Predictions of a model fitted to DFT for real and hypothetical materials (not first-principles results):

rhombohedral Ca₂YNi₉ (R-3m, no. 166) by ML-r2SCAN meta-GGA → absorption of a small sphere in water (400 to 700 nm) 18.3 μm²/μm³
trigonal Y₇Mn₃CoSi₇Rh₁₄ (P-3m1, no. 164) by ML-r2SCAN meta-GGA → absorption of a small sphere in water (400 to 700 nm) 15.4 μm²/μm³
orthorhombic CaZn₁₀In (Pmmm, no. 47) by ML-r2SCAN meta-GGA → absorption of a small sphere in water (400 to 700 nm) 8.26 μm²/μm³
orthorhombic ZrCu₆Zn₅ (Cmmm, no. 65) by ML-r2SCAN meta-GGA → absorption of a small sphere in water (400 to 700 nm) 13.1 μm²/μm³
tetragonal CrVTe₂ (P4/nmm, no. 129) by ML-r2SCAN meta-GGA → absorption of a small sphere in water (400 to 700 nm) 10.8 μm²/μm³
cubic Ta₄Mg₂C (Fd-3m, no. 227) by ML-r2SCAN meta-GGA → absorption of a small sphere in water (400 to 700 nm) 13.6 μm²/μm³
trigonal Li₃Y₄Mg₂₉ (P3m1, no. 156) by ML-r2SCAN meta-GGA → absorption of a small sphere in water (400 to 700 nm) 13.2 μm²/μm³
monoclinic molybdenum diphosphide (C2/m, no. 12) by ML-r2SCAN meta-GGA → absorption of a small sphere in water (400 to 700 nm) 6.34 μm²/μm³
hexagonal MnAuAs (P-62m, no. 189) by ML-r2SCAN meta-GGA → absorption of a small sphere in water (400 to 700 nm) 12.5 μm²/μm³
Ir2Ge3 (R-3c) by ML-r2SCAN meta-GGA → absorption of a small sphere in water (400 to 700 nm) 10.3 μm²/μm³
orthorhombic SrRuNi (Imma, no. 74) by ML-r2SCAN meta-GGA → absorption of a small sphere in water (400 to 700 nm) 17.1 μm²/μm³
rhombohedral Ca₃La₃Sb₁₀Pd₆Rh₆ (R3m, no. 160) by ML-r2SCAN meta-GGA → absorption of a small sphere in water (400 to 700 nm) 18.4 μm²/μm³
Ba4NiZn3 (P3) by ML-r2SCAN meta-GGA → absorption of a small sphere in water (400 to 700 nm) 33.0 μm²/μm³
tetragonal YScPtMg (P4mm, no. 99) by ML-r2SCAN meta-GGA → absorption of a small sphere in water (400 to 700 nm) 25.1 μm²/μm³
monoclinic Ta₂ZnSi (P2₁/m, no. 11) by ML-r2SCAN meta-GGA → absorption of a small sphere in water (400 to 700 nm) 13.1 μm²/μm³
tetragonal Ni₅AgSn (P4/mmm, no. 123) by ML-r2SCAN meta-GGA → absorption of a small sphere in water (400 to 700 nm) 20.6 μm²/μm³
tetragonal Ca₂Ta₅Ni₆As₈Pt₂ (I-4m2, no. 119) by ML-r2SCAN meta-GGA → absorption of a small sphere in water (400 to 700 nm) 11.0 μm²/μm³
cubic MnNi₄Ag (F-43m, no. 216) by ML-r2SCAN meta-GGA → absorption of a small sphere in water (400 to 700 nm) 17.3 μm²/μm³
Ca6Pd2Sn (Immm) by ML-r2SCAN meta-GGA → absorption of a small sphere in water (400 to 700 nm) 30.4 μm²/μm³
Pd4Al3In (Pm) by ML-r2SCAN meta-GGA → absorption of a small sphere in water (400 to 700 nm) 20.1 μm²/μm³
tetragonal TmNi₁₀Si₂ (P4/nmm, no. 129) by ML-r2SCAN meta-GGA → absorption of a small sphere in water (400 to 700 nm) 15.5 μm²/μm³
tetragonal ThLa₁₀Ge₂ (P4/nmm, no. 129) by ML-r2SCAN meta-GGA → absorption of a small sphere in water (400 to 700 nm) 15.6 μm²/μm³
monoclinic Sc₈Cu₁₆Ir₃Pt₉ (C2/m, no. 12) by ML-r2SCAN meta-GGA → absorption of a small sphere in water (400 to 700 nm) 13.3 μm²/μm³
rhombohedral BaCaPdZn (R3m, no. 160) by ML-r2SCAN+rVV10 → absorption of a small sphere in water (400 to 700 nm) 43.8 μm²/μm³
cubic Sr₄LaSn₃O₁₂ (Im-3m, no. 229) by ML-r2SCAN meta-GGA → absorption of a small sphere in water (400 to 700 nm) 1.20 μm²/μm³
tetragonal Y₂Cu₄BaAs₃ (P-4m2, no. 115) by ML-r2SCAN meta-GGA → absorption of a small sphere in water (400 to 700 nm) 14.2 μm²/μm³
tetragonal La₂RhAuGa (P4/nmm, no. 129) by ML-r2SCAN meta-GGA → absorption of a small sphere in water (400 to 700 nm) 20.6 μm²/μm³
cubic HfFe₄Al (F-43m, no. 216) by ML-r2SCAN meta-GGA → absorption of a small sphere in water (400 to 700 nm) 14.0 μm²/μm³
MgZrAl3InNi3 (P1) by ML-r2SCAN meta-GGA → absorption of a small sphere in water (400 to 700 nm) 13.2 μm²/μm³
GaNiGe2Rh22 (Pmm2) by ML-r2SCAN meta-GGA → absorption of a small sphere in water (400 to 700 nm) 9.02 μm²/μm³
rhombohedral Ba₂MnSi₂ (R-3m, no. 166) by ML-r2SCAN+rVV10 → absorption of a small sphere in water (400 to 700 nm) 17.0 μm²/μm³
Sr2Au3ZnGa4 (C2/m) by ML-r2SCAN meta-GGA → absorption of a small sphere in water (400 to 700 nm) 21.9 μm²/μm³